Machine-learning estimates, not calculations

Formula	Theory	Remark	Work of separation per unit area [J m⁻²]
Co2Al9 (001)/cubic PbTiO3 (100) interface	ML-predicted r2SCAN+rVV10	this method failed a lab check: work of separation	2.34
SrSb2O6 (11-20)/Ge2As2Te5 (0001) interface	ML-predicted r2SCAN+rVV10	-	0.38